A fitted model's guesses for possibly hypothetical materials (not first-principles results).

ML-r²SCAN+rVV10 run on NbC(001) with an Al(111) overlayer (remark: this method failed a lab check) finished: interface separation energy = 1.76 J/m2
ML-DFT-r2SCAN run on amorphous SiO2/HfO2 stack with an oxide layer whose cations are 75% holmium and 25% zirconium (remark: a learned potential made the glass; this method failed a lab check; the HfO2 is largely crystalline) finished: ΔVt = -0.278 V